Ir1 Li1 Mo1 Os1 [No. 216] was studied in ML-r²SCAN, where its resistivity at 300 K equals 23.3 μΩ cm.
Hf6BeSn2 [P-62m] was studied in ML-PBEsol + spin-orbit coupling, where its resistivity at 300 K equals 45.3 μΩ cm.